Approximate values from a learned model for possibly hypothetical materials

ML-r²SCAN+rVV10 gives a lanthanum(001) coating on molybdenum dioxide (−101) (tugarinovite type) (remark: this method failed a lab check) an ideal work of separation (W_sep) of 2.95 J m-2.
ML-r²SCAN+rVV10 gives a tungsten(110) coating on C-ended ditungsten carbide (110) (ζ-Fe2N type) (remark: this method failed a lab check) an ideal work of separation (W_sep) of 4.55 J m-2.
ML-r²SCAN+rVV10 gives a strontium(001) coating on diplatinum silicide (101) (ThH2 type) (remark: this method failed a lab check) an ideal work of separation (W_sep) of 2.36 J m-2.
ML-r²SCAN+rVV10 gives In(101) on NaTaO3(120) (orthorhombic perovskite structure) (remark: this method failed a lab check) an ideal work of separation (W_sep) of 0.38 J m-2.
ML-r²SCAN+rVV10 predicts that an indium(101) coating on antimony trioxide (100) (valentinite type) (remark: this method failed a lab check) has an ideal work of separation (W_sep) of 0.24 J m-2.
ML-r²SCAN+rVV10 predicts that a thallium(0001) coating on lanthanum oxybromide (001) (matlockite type) (remark: this method failed a lab check) has an ideal work of separation (W_sep) of 0.26 J m-2.
ML-r²SCAN+rVV10 predicts that a sodium(110) coating on potassium bromide (110) (rock salt type) (remark: this method failed a lab check) has an ideal work of separation (W_sep) of 0.23 J m-2.
ML-r²SCAN+rVV10 gives a gallium(010) coating on Si-ended pentamolybdenum trisilicide (110) (W5Si3 type) (remark: this method failed a lab check) an ideal work of separation (W_sep) of 2.26 J m-2.
ML-r²SCAN+rVV10 predicts that an iridium(001) coating on gallium phosphate (01−12) (berlinite type) (remark: this method failed a lab check) has an ideal work of separation (W_sep) of 1.25 J m-2.
ML-r²SCAN+rVV10 predicts that Cu(111) on CaO(110) (rock salt structure) (remark: this method failed a lab check) has an ideal work of separation (W_sep) of 1.43 J m-2.
ML-r²SCAN+rVV10 gives a CuAu(101) coating on TiSi-ended pentatitanium trisilicide (10−11) (Mn5Si3 type) (remark: this method failed a lab check) an ideal work of separation (W_sep) of 2.99 J m-2.
ML-r²SCAN+rVV10 predicts that a platinum(111) coating on vanadium carbide (110) (rock salt type) (remark: this method failed a lab check) has an ideal work of separation (W_sep) of 4.61 J m-2.
ML-r²SCAN+rVV10 gives RuAl(110) on LaInO3(100) (orthorhombic perovskite structure) (remark: this method failed a lab check) an ideal work of separation (W_sep) of 2.01 J m-2.
ML-r²SCAN+rVV10 gives Ag(111) on PtSi(210) (MnP structure) (remark: this method failed a lab check) an ideal work of separation (W_sep) of 2.12 J m-2.
ML-r²SCAN+rVV10 gives Ga(010) on Al2O3(100) (β-gallia structure) (remark: this method failed a lab check) an ideal work of separation (W_sep) of 0.29 J m-2.
ML-r²SCAN+rVV10 gives Bi(0001) on ThO2(111) (fluorite structure) (remark: this method failed a lab check) an ideal work of separation (W_sep) of 0.34 J m-2.
ML-r²SCAN+rVV10 gives a nickel(001) coating on C-ended molybdenum monocarbide (0001) (tungsten carbide type) (remark: this method failed a lab check) an ideal work of separation (W_sep) of 6.29 J m-2.
ML-r²SCAN+rVV10 gives Os(0001) on NbB(111) (CrB structure) (remark: this method failed a lab check) an ideal work of separation (W_sep) of 5.25 J m-2.
ML-r²SCAN+rVV10 predicts that Co(0001) on LaScO3(010) (orthorhombic perovskite structure) (remark: this method failed a lab check) has an ideal work of separation (W_sep) of 1.52 J m-2.
ML-r²SCAN+rVV10 predicts that a cobalt aluminide (110) coating on magnesium oxide (110) (rock salt type) (remark: this method failed a lab check) has an ideal work of separation (W_sep) of 2.05 J m-2.
ML-r²SCAN+rVV10 predicts that Ga(010) on PtCoO2(11−20) (delafossite structure) (remark: this method failed a lab check) has an ideal work of separation (W_sep) of 2.30 J m-2.
ML-r²SCAN+rVV10 gives a gold(111) coating on Hf-ended strontium hafnate (010) (orthorhombic perovskite type) (remark: this method failed a lab check) an ideal work of separation (W_sep) of 0.97 J m-2.
ML-r²SCAN+rVV10 gives Ag(111) on Y2Si2O7(111) (thortveitite structure) (remark: this method failed a lab check) an ideal work of separation (W_sep) of 0.64 J m-2.
ML-r²SCAN+rVV10 gives a bismuth(0001) coating on magnesium tungstate (010) (wolframite type) (remark: this method failed a lab check) an ideal work of separation (W_sep) of 0.30 J m-2.